compound & method & remark & Young's modulus [GPa] \\
\hline
GeO$_{0.82}$N$_{0.79}$ glass & ML-r2SCAN+rVV10 & a learned potential made the glass & 97 \\
Hf$_{0.54}$Al$_{0.46}$O$_{0.78}$N$_{0.66}$ glass & ML-r2SCAN+rVV10 & a learned potential made the glass & 170 \\